Predictions of a model fitted to DFT for known or invented materials:

When an amorphous SiO₂–HfO₂ dielectric stack incorporating a layer of Ti–W–O with cation fractions of 75% Ti and 25% W is calculated with ML-r²SCAN (remark: a learned potential made the glass; this method failed a lab check; the HfO2 is largely crystalline), the threshold voltage shift is -0.15 V. We ran ML-r²SCAN on an amorphous SiO₂–HfO₂ dielectric stack incorporating a layer of Ce–Sn–O with cation fractions of 50% Ce and 50% Sn (remark: a learned potential made the glass; this method failed a lab check; the HfO2 is largely crystalline) and found that its threshold voltage shift is -0.31 V.